Properties predicted by machine learning for known or invented materials.

At the ML-DFT (r2SCAN) level, LaY3Si8 [Cmmm] shows a universal anisotropy of 0.8.
At the ML-r2SCAN+rVV10 level, Th4MgTe7Se2 [P-3m1] shows a universal anisotropy of 1.1.